# Predictions of a model fitted to DFT for known or invented materials

Nb2CS2/ML Bi2Se3 by ML-r2SCAN+rVV10 with HSE06 band edges (remark: this method failed a lab check) => Φ_Bn 0.17 eV
RhAl15Bi8As8 (space group C2, No. 5) by ML-r2SCAN+rVV10 => predicted energy band gap 0.00 eV
C14H18Cu2N2O14 (space group P-1) by ML-HSE06 hybrid DFT => predicted energy band gap 3.93 eV
Co3Cr4(AsO4)6 (space group P-1, No. 2) by ML-r2SCAN+U (remark: without LO-TO splitting) => maximum zone-center phonon frequency (no LO-TO splitting) 926 cm-1
CaPtAs2 (space group Cmcm, No. 63) by ML-r2SCAN meta-GGA => B_0 87 GPa
Ga0.5625In0.4375As/In0.3125Ga0.6875As0.1875Sb0.8125 heterojunction grown on In0.375Ga0.625P(001) by ML-HSE06+SOC (remark: this method failed a lab check) => E_c(In0.3125Ga0.6875As0.1875Sb0.8125) - E_c(In0.4375Ga0.5625As) 0.23 eV
CsCu6NaGe4Al4 (space group Pbca) by ML-r2SCAN meta-GGA => predicted energy band gap 0.00 eV
La2Mg3Sc6ZnNi4S24 (space group P-1, No. 2), at 300 K by ML-r2SCAN+rVV10 => phonon thermal conductivity of the isotopically pure crystal 2.01 W/m-K
(001)-oriented NiNb3N4 surface (space group Immm, No. 71) by ML-r2SCAN meta-GGA => workfunction 3.52 eV
GaSe(0001) (P63/mmc)/TiO2(110) (P42/mnm), coincidence cell 2 by ML-r2SCAN+rVV10 with HSE06 band edges => E_v(GaSe) - E_v(TiO2) 2.55 eV
Pnnm OsP2(101) on Pmc21 ScAlN2(110) [wurtzite (10-10)] by ML-r2SCAN+rVV10 with HSE06 band edges => E_v(OsP2) - E_v(ScAlN2) 1.92 eV
Sc3Nb gate electrode on Al2O3 by ML-r2SCAN meta-GGA (remark: a learned potential made the glass) => work of separation with slabs frozen at the interface geometry 4.38 J/m2